Q: What does ML-HSE06 give for triclinic K3Ba3Ga2GeH18 (space group P1, No. 1)?
A: The estimated energy band gap is 2.9 eV.

Q: What does ML-DD-RSH-CAM with spin-orbit coupling give for α-GaGeTe?
A: The estimated energy band gap is 0.9 eV.

Q: What does ML-G0W0 with spin-orbit coupling give for tetragonal Na16Mg8Ge7O28(CO4) (space group I-4, No. 82)?
A: The estimated energy band gap is 6.2 eV.

Task: estimate the ML-HSE06 result for Ca2CrSnO6 (space group Fm-3m).
Answer: estimated energy band gap 2.2 eV

Task: estimate the ML-HSE06 result for monoclinic PtOF2 (space group C2/c, No. 15).
Answer: estimated energy band gap 2.2 eV

Task: estimate the ML-HSE06 result for orthorhombic Na2KSn2Cl7 (space group Imm2, No. 44).
Answer: estimated energy band gap 2.4 eV

Task: estimate the ML-HSE06 result for monoclinic K3Al11In4Sn3Sb18 (space group C2, No. 5).
Answer: estimated energy band gap 1.0 eV

Task: estimate the ML-HSE06 result for trigonal Sn(NO3)2 (space group P-3m1, No. 164).
Answer: estimated energy band gap 4.0 eV

Q: What does ML-HSE06 give for trigonal Rb2NiTe2 (space group P3m1, No. 156)?
A: The estimated energy band gap is 1.6 eV.

Task: estimate the ML-GW (G0W0@r²SCAN) result for monoclinic Ru2Ge3 (space group Cm, No. 8).
Answer: estimated energy band gap 0.6 eV

Q: What does ML-HSE06 give for trigonal Mn3Bi2As4 (space group P3m1, No. 156)?
A: The estimated energy band gap is 0.0 eV.

Q: What does ML-GW (G0W0@r²SCAN) give for Ra3Be10B2O16 (space group P-6m2)?
A: The estimated energy band gap is 7.1 eV.

Task: estimate the ML-DD-r²SCANH with spin-orbit coupling result for monoclinic C16H11ClO2 (space group C2, No. 5).
Answer: estimated energy band gap 4.8 eV

Q: What does ML-HSE06 give for orthorhombic CsSr6Ca3PbF21 (space group Ima2, No. 46)?
A: The estimated energy band gap is 7.0 eV.

Task: estimate the ML-HSE06 result for monoclinic K3NaTa4O12 (space group Cc, No. 9).
Answer: estimated energy band gap 3.8 eV

Q: What does ML-HSE06 give for ZnMoSb2O6 (space group C2221)?
A: The estimated energy band gap is 2.3 eV.